Estimated by a model fitted to DFT

Q: What does ML-estimated r2SCAN+rVV10 give for hexagonal Ru (10-11) deposited on CsCl-type ThTe (111)?
A: The work of separation W_sep is 3.8 J/m².

Q: What does ML-estimated r2SCAN+rVV10 give for P42/mnm MoO2(101) on P63/mmc Tc(0001)?
A: The work of separation W_sep is 3.03 J/m².

Q: What does ML-estimated r2SCAN+rVV10 give for orthorhombic CoGe₂ (111) deposited on SnSe (100) (Pnma) (remark: this method failed a lab check: work of separation)?
A: The work of separation W_sep is 0.64 J/m².

Q: What does ML-estimated r2SCAN+rVV10 give for Pnnm PtGe2(110) on Fm-3m PaN(100)?
A: The work of separation W_sep is 2.04 J/m².